Sr5Ga2Te6 in Pbam was studied in ML-DFT-HSE06, where its estimated band gap equals 0.87 eV.

Within ML-TASK, cubic Bi₇AlSb₈ in F4̄3m is found to have an estimated band gap of 0.40 eV.

In0.125Al0.6875Ga0.1875N/Al0.5625Ga0.4375N on GaN(0001) was studied in ML-HSE06 + spin-orbit coupling (remark: this method failed a lab check), where its hole barrier from the first layer into the second equals 0.01 eV.

P-3m1 Sb2Te(0001) on R3m BaTiO3(11-20), fit 2 was studied in ML-r²SCAN+rVV10 (remark: this method failed a lab check), where its work of separation equals 0.34 J/m².